Estimates, from a fitted model

Columns: ML-estimated band gap [eV]; ML-estimated highest phonon frequency [wavenumbers]
MgAl1.5B0.5O4 is 8.1 1100
Tm(CuS)3 is 1.6 330
Ba2MnGe2S6O is 3.1 640
PrZn1.2Mg1.8P3 is 0.78 350
Cu2Sn0.27Si0.73S3 is 1.9 550
Cd0.52Hg0.48Se is 0.70 190
rhombohedral CsTlSe2 (R-3m, rhombohedral) is 1.6 200
Mo0.75W0.25S2 is 2.0 470
rhombohedral RbPr0.3Dy0.7S2 (R-3m, rhombohedral) is 3.6 270
Zn0.918Cd0.082Se is 2.5 220
GdCd4Bi3O10 is 2.8 620
Zr0.8Ti0.2SnSe3 is 0.9 280
cubic CdSb0.6Ga1.4S4 (Fd-3m, cubic) is 2.6 390
Na2S4.5Se0.5 is 2.3 460
GdErCuSe3 is 1.5 200
triclinic Cs2Br2SiO4 (P-1, triclinic) is 4.3 1000